Surrogate-model predictions

## baddeleyite-type hafnium oxide, C–F defect pair (C_Hf–F_O)
surrogate HSE06 results
pair binding energy for C_Hf^2+ + F_O^+ → (C_Hf–F_O)^3+ (positive means attraction): 0.38 eV

## wurtzite gallium nitride (P63mc, No. 186), Ca–Co defect pair (Ca_Ga–Co_i)
ML-predicted HSE06 results
pair binding energy for Ca_Ga^- + Co_i^2+ → (Ca_Ga–Co_i)^+ (positive means attraction): 1.39 eV

## 4H-silicon carbide (P63mc, No. 186), Cd–Mg defect pair (Cd_C–Mg_Si)
ML-estimated HSE06 results
pair binding energy for Cd_C^+ + Mg_Si^+ → (Cd_C–Mg_Si)^2+ (positive means attraction): 2.54 eV